Surrogate-model predictions

Formula, Functional, Separation work [J m⁻²]
hexagonal Sr(0001)/orthorhombic TiGe2(010), surrogate r2SCAN+rVV10, 1.68
orthorhombic Nb5B6(010)/tetragonal Mn2Au(001), surrogate r2SCAN+rVV10, 4.96